Approximate values: calculated results with some random noise added.

The approximate HSE06 data give the metastable trap depth Ec − Et (0/−1) for beryllium at a substitutional site neighboring a carbon interstitial (Be_C–C_i) in C (Fd-3m, No. 227) (remark: Be_C–C_i(0) has rearranged away from the named sites) as about 1.5 eV.
For the binding energy for neutral pair from neutral constituents (positive if bound) of carbon substituting for oxygen neighboring yttrium substituting for hafnium (C_O–Y_Hf) in ZrHfO4 (Pc, No. 7, an ordered alloy), approximate HSE06 yields 3.03 eV.
We report the approximate HSE06 interface segregation energy with respect to a bulk-like site in In0.25Ga0.75As for O_As at the In0.25Ga0.75As/GaAs(001) interface (1.56×10¹⁴ per cm²) as 0.0 eV.
Approximate r2SCAN predicts the metastable trap level Et − Ev (0/−1) for Sc on Hf's site next to interstitial H in HfZrO4 (Pc, an ordered alloy) to be about 4.5 eV.
Property: binding energy for (Ge_Zr-La_Zr) (q = 0) from Ge_Zr (q = 0) + La_Zr (q = 0) (positive if bound); system: Ge on Zr's site next to La on Zr's site in monoclinic ZrO2 (P21/c); approximate r2SCAN value: 1.0 eV.
Going by approximate HSE06, the binding energy for neutral pair from neutral constituents (positive if bound) for fluorine substituting for oxygen neighboring hafnium substituting for aluminum (F_O–Hf_Al) in α-Al2O3 should be 1.90 eV.
Our approximate r2SCAN estimate of the trap level Et − Ev (+1/0) for boron substituting for beryllium neighboring a beryllium monovacancy (B_Be–V_Be) in wurtzite BeO (P63mc, No. 186) is 0.67 eV.
The approximate r²SCAN+rVV10 with HSE06 band edges functional places the ΔEv (bottom layer relative to the top layer) for the SnS2/HfNBr vdW heterojunction (remark: this method failed a lab check: barrier for holes) at 0.99 eV.
The entry for Ca on Y's site in cubic Y2O3 (Ia-3) records the approximate PBE0 trap level Et − Ev (0/−1) as about 1.0 eV.
For Pt_i migration in β-Ga2O3 (q=0), the approximate HSE06 energy barrier for migration along [0 1 0] is about 1.0 eV.
In approximate HSE06, the binding energy for Fermi energy at mid-gap (positive if bound) associated with germanium substituting for silicon neighboring an interstitial fluorine atom (Ge_Si–F_i) in quartz (SiO2) (P3221, No. 154) (remark: Ge_Si–F_i can rearrange into a lower defect; F_i can rearrange into a lower defect) is about -0.08 eV.
Estimated highest transition state energy for dopant hopping for the silver–vacancy pair moving on the tungsten sublattice in bcc W (approximate r2SCAN): 0.4 eV.
According to approximate r2SCAN, the energy barrier for three-dimensional migration for Si_i migration in zinc blende AlAs (q=0) (remark: At the highest saddle the closed shell isn't the lowest electronic state; If the spin changes on the way, to 2 unpaired electrons, the barrier in r2SCAN could be as low as 0.52 eV) equals about 1.3 eV.
Modelling S on N's site next to a vacancy of N in BN (F-43m) (remark: S_N–v_N(0) can rearrange into a lower defect; S_N–v_N can rearrange into a lower defect; v_N can rearrange into a lower defect) with approximate HSE06, one finds that the binding energy for neutral pair from neutral constituents (positive if bound) is 2.83 eV.
For arsenic substituted for germanium or silicon at the interface of Si0.75Ge0.25 grown on Si(001) (1.69×10¹⁴ per cm²) (remark: the alloy is an ordered stand-in), the approximate HSE06 relative energy (Ge site in bulk-like Si0.75Ge0.25 vs. main interface site) is 0.0 eV.
The binding energy for neutral pair from neutral constituents (positive if bound) that approximate HSE06 assigns to yttrium substituting for calcium neighboring a fluorine interstitial (Y_Ca–F_i) in CaF2 (Fm-3m, No. 225) is about 7.8 eV.
